Estimates for ideal, clean interfaces

formula & theory & interfacial work of separation [J/m^2] \\
\hline
NbIr3(110)/Ta(110) & ML-r2SCAN+rVV10 & 6.06 \\
NiSi(011)/YSe(100) & ML-r2SCAN+rVV10 & 1.85 \\